# Predictions of a model fitted to DFT for known or invented materials (not calculations)

a-ZnO-SnO2-MgO (molar ratio 65:18:17) was studied in ML-r²SCAN+rVV10 (remark: a learned potential made the glass), where its ρ equals 5.5 g cm⁻³.